Compound & Theory & Remark & Effective work function of the metal on the dielectric [eV] \\
\hline
LuMn on amorphous HfSiO4 with 7 O/nm² between them & ML-r2SCAN meta-GGA & a learned potential made the glass; this method failed a lab check & 3.76 \\
hafnium silicate covered by Ag$_3$W & ML-r2SCAN meta-GGA & a learned potential made the glass; this method failed a lab check & 4.15 \\